ML-r2SCAN+rVV10 predicts that monolayer SnSe on WSi2(110) has an energy per unit area to separate the interface into unrelaxed slabs of 1.54 J m⁻².
ML-r2SCAN+rVV10 with HSE06 band edges gives the interface between Ca(001) and wolframite-type InTaO4(−111) an n-type SBH of 1.05 eV.
ML-r2SCAN and r2SCAN+rVV10 predicts that Cs3Ga2AlTe6 [I-4m2] has a static k value of 9.5.
ML-r²SCAN gives a dilute Zr impurity in Sn [Fd-3m] an impurity solution energy relative to its pure element of 1.67 eV.
ML-r²SCAN predicts that LaFe2SiB [P6/mmm] has a mean linear CTE at room temperature of 8.7 ppm/°C.
ML-r2SCAN+rVV10 gives the (001) surface of LaAl3Te6 [P4/ncc] a valence band maximum below the vacuum level of 5.12 eV.
ML-r²SCAN predicts that Pd4ScAl3 [Cmmm] has an estimated energy band gap of 0.00 eV.
ML-HSE06 predicts that Mg2HfO4 [P21/m] has an estimated energy band gap of 5.50 eV.
ML-PBEsol gives the (112) surface of MgZr [P4/mmm] a vacuum work function of 3.53 eV.
ML-r2SCAN+rVV10 gives monoclinic ZrS3(001) on top of cubic BAs(110) (remark: this method failed a lab check) a work of separation of 0.29 J m⁻².
ML-HSE06 + SOC predicts that the In0.5625Ga0.4375P/CdS0.125Se0.875 heterojunction, coherently strained to (001)-oriented GaSb (remark: this method failed a lab check) has a CBO (CdS0.125Se0.875 relative to In0.5625Ga0.4375P) of -0.19 eV.
ML-r²SCAN gives the (010) surface of Ca2PdZn5 [Cmcm] a vacuum work function of 3.24 eV.
ML-r2SCAN+rVV10 with HSE06 band edges gives orthorhombic Sr2In2O5(100) contacted by cubic Nb3Ge(100) (remark: this method failed a lab check) an n-type SBH of 0.09 eV.
ML-r2SCAN+rVV10 with HSE06 band edges gives the point defect Sr_{Ag} in AgMgGaSe3 [Cm] (remark: further charges may be stable) an E(0/+) - E_VBM of 1.26 eV.
ML-r²SCAN gives the ordered ZnGa1.5Al0.5(0 0 1) surface [P4/mmm] a vacuum work function of 4.31 eV.
ML-r2SCAN with hybrid band edges gives the Si–amorphous Zr0.8Mg0.2O1.8 interface (remark: a learned potential made the glass; this method failed a lab check) a CBO (Zr0.8Mg0.2O1.8 relative to Si) of 1.29 eV.